Machine-learning estimates, not calculations

Q: What does ML-predicted HSE06 give for the Cu_i-N_i complex in monoclinic HfO2?
A: The energy released by the reaction Cu_i(+1) + N_i(+1) → Cu_i–N_i(+2) is 0.48 eV.

Q: What does ML-predicted HSE06 give for a complex of a Cl_Si substitution and an O interstitial in diamond cubic Si in Fd-3m?
A: The binding energy (positive if they attract) (between neutral defects) is 0.81 eV.